Approximate values from a learned model for real and hypothetical materials (not simulated directly)

Zn3V gate on amorphous ZrO2 by ML-DFT-r2SCAN (remark: a learned potential made the glass) -> unrelaxed W_sep 1.12 J/m2
cubic CsPbBr3 (100) on top of hexagonal MoS2 (0001) by ML-r2SCAN+rVV10 (remark: this method failed a lab check) -> work of separation W_sep 0.25 J/m2
C26H28Br4O10 in P-1 by ML-DFT-HSE06 -> predicted electronic band gap 4.08 eV
Al3GaN4 in Pmn21, (210) surface by ML-r2SCAN+rVV10 -> surface energy 2.51 J/m2
cubic Lu3MgC in Pm-3m, (1 0 0)-oriented surface by ML-RPBE -> carbon adsorption energy calculated with the RPBE functional 0.65 eV
hexagonal Zn4InBrO7 in P6_3/mmc, (11-20)-oriented surface, from the bulk band edges by ML-DFT-r2SCAN -> VBM depth below vacuum 5.86 eV
tetragonal InSn2Hf in I-42d by ML-DFT-PBEsol -> bulk elastic modulus 72 GPa
tetragonal Ba2GeC2 in P4_2/mbc by ML-DFT-r2SCAN -> intraband plasma frequency 2.15 eV
monoclinic Ag2Al2SeS3 in C2, Ag/Al site exchange, charge: 0 by ML-DFT-r2SCAN -> formation energy of a pair of neighbouring anti-site defects 1.91 eV
cubic sodium hexafluoroniobate in Fm-3m, (1 0 0)-oriented surface, from the bulk band edges by ML-DFT-HSE06 -> VBM depth below vacuum 11.47 eV
hexagonal Ca2Mn3O8 in P6_3mc by ML-r2SCAN+U -> bulk elastic modulus 137 GPa
monoclinic KCsBiF6 in Pc by ML-DFT-r2SCAN -> shear modulus 9.8 GPa
orthorhombic BaHf2SnS6 in Pmn2_1 by ML-HSEsol -> electronic contribution to the dielectric constant 7.91
VB (111) covered by Ni (001) by ML-r2SCAN+rVV10 (remark: this method failed a lab check) -> work of separation W_sep 5.09 J/m2
triclinic C17H15As3OMo in P-1 by ML-r2SCAN+rVV10 -> effective mass (holes) 11.8 m0
monolayer BiOBr on NiSi2(110) by ML-r2SCAN+rVV10 -> unrelaxed work of adhesion 0.29 J/m2